Surrogate-model predictions

* beta-Ga2O3 in C2/m, B on Ga's site next to Hf on Ga's site: ML-HSE06 (remark: shallow levels aren't counted) transition level below conduction band (+2/+1) 3.9 eV
* β-trisilicon tetranitride, Sn_Si–Sc_Si center: ML-predicted HSE06 (remark: shallow levels aren't counted) transition level below conduction band (-1/-3) 1.19 eV
* 4H-carborundum in P63mc, hexagonal, Sn_Si–Sc_Si center: ML-HSE06 (remark: shallow levels aren't counted) transition level below conduction band (0/-1) 2.61 eV
* cubic boron nitride, V_N–N_B center: ML-predicted HSE06 (remark: shallow levels aren't counted) transition level below conduction band (0/-1) 1.67 eV
* monoclinic hafnium(IV) oxide, Ni_i–Hf_O center: estimated HSE06 (remark: shallow levels aren't counted) transition level below conduction band (0/-1) 0.88 eV
* alpha-quartz silicon(IV) oxide, N_i–V_Si center: ML-HSE06 (remark: shallow levels aren't counted) transition level below conduction band (-1/-2) 2.45 eV